Machine-learning estimates, not calculations

{"formula": "Co₂B(110)/TiSe₂(0001) junction", "xc": "surrogate r2SCAN+rVV10", "work of separation [J/m²]": 1.77}
{"formula": "HfO₂(1̄11) (baddeleyite structure)/Tl(0001) interface", "xc": "surrogate r2SCAN+rVV10", "remark": "this method failed a lab check: a work of adhesion's change between two substrates", "work of separation [J/m²]": 0.54}